{"compound": "Sc5Sn2Sb", "space_group": "I4/mcm", "method": "ML-r2SCAN", "resistivity–mean free path product along the worst axis [×10⁻¹⁶ Ω m²]": 33.1}
{"compound": "CaFe2F12", "space_group": "P-1", "method": "ML-r2SCAN+U+rVV10", "B/G": 1.78}
{"compound": "BaHfAl3FeO10", "space_group": "C2/c", "method": "ML-r2SCAN", "net spin moment [μB/atom]": 0.001}
{"compound": "HfMgSc5Fe7Cu2", "space_group": "Cm", "method": "ML-r2SCAN", "log-log slope of magnetic moment versus volume": 1.15}